Estimates for ideal, clean interfaces

Pm-3m NbIr3(111)/Pm-3n trivanadium silicide (100) interface / ML-predicted r²SCAN+rVV10 / work of separation 5.37 J m⁻²
Pnnm Pd2B(101)/P63/mmc dihafnium sulfide (10-10) interface / ML-predicted r²SCAN+rVV10 / work of separation 2.77 J m⁻²
P63/mmc chromium aluminum carbide (0001)/R-3m RbErS2(10-14) interface / ML-predicted r²SCAN+rVV10 (remark: this method failed a lab check: work of separation) / work of separation 1.49 J m⁻²
Im-3m Nb(110) on Pm-3m TmIn3(111) / ML-predicted r²SCAN+rVV10 / work of separation 2.92 J m⁻²
strontium(111)/yttrium oxyfluoride (0001) stack / ML-predicted r²SCAN+rVV10 (remark: this method failed a lab check: a work of adhesion's change between two substrates) / work of separation 0.53 J m⁻²
P63/mmc rhenium(10-10)/I-42d cadmium germanium arsenide (110) interface / ML-predicted r²SCAN+rVV10 (remark: this method failed a lab check: work of separation) / work of separation 2.76 J m⁻²
Fm-3m sodium iodide (100)/F-43m cadmium telluride (100) interface / ML-predicted r²SCAN+rVV10 / work of separation 0.37 J m⁻²
niobium(110)/diamond-structured carbon(110) stack / ML-predicted r²SCAN+rVV10 (remark: this method failed its lab check) / work of separation 5.67 J m⁻²
I4/mmm La2BiO2(101) on R-3m Ti5Al2C3(0001) / ML-predicted r²SCAN+rVV10 / work of separation 2.67 J m⁻²
La(111) on CaWO4(001) (scheelite structure) / ML-predicted r²SCAN+rVV10 (remark: this method failed a lab check: a work of adhesion's change between two substrates) / work of separation 1.16 J m⁻²
P6/mmm YB2(10-11) on Pmmn Cu3Al(001) / ML-predicted r²SCAN+rVV10 / work of separation 2.58 J m⁻²
P63/mmc Ru2B3(10-12)/P63/mmc strontium(10-10) interface / ML-predicted r²SCAN+rVV10 / work of separation 2.69 J m⁻²